Predictions of a model fitted to DFT for known or invented materials (not first-principles results):

crystal	symmetry	theory	maximum TSM electromechanical coupling k² [%]
BaTi2O5	C2	ML-r²SCAN	1.9
orthorhombic Ba2OTe	Pmn21, no. 31	ML-r²SCAN+rVV10 and r²SCAN	8.8
Eu2MnSi2O7	P-421m	ML-PBEsol+U	0.2
rhombohedral SmAl3Y4O12	R32, no. 155	ML-r²SCAN	3.3
Na2Al3SeS4	P21	ML-r²SCAN+rVV10 and r²SCAN	4.1
Bi12ZrO20	I23	ML-r²SCAN	12.5
orthorhombic MnSr2As2	Cmc21, no. 36	ML-r²SCAN and PBEsol+U	4.5
monoclinic Ga2ZnTe2S2	C2, no. 5	ML-r²SCAN+rVV10 and r²SCAN	0.6
monoclinic Au2Mg2SrN4	Cm, no. 8	ML-r²SCAN	4.0
FrCuF3	P6122	ML-r²SCAN+rVV10 and HSE06	0.1
orthorhombic Ga4Ca3O9	Cmm2, no. 35	ML-r²SCAN	2.1
cubic HgKGePS5	P213, no. 198	ML-r²SCAN	3.3